ML estimates for materials that may not exist (not calculations)

orthorhombic MgGa4Al3 in Pmma, #51, (311) facet by ML-RPBE => adsorption energy of S by RPBE -1.3 eV
AuAl2 in I4/mcm by ML-r²SCAN => mean linear thermal expansion at 300 K 13 ppm/K
Zn2Si2AsP3 in C2, W on Si's site by ML-r²SCAN with HSE06 band edges (remark: further charges may be stable) => transition level above valence band (0/-1) 1.5 eV
BiLuO3/KTaO3 on a (001) LaInO3 substrate by an ML model of a dielectric-dependent hybrid with spin–orbit coupling (remark: this method failed a lab check) => electron barrier from the first layer into the second -0.8 eV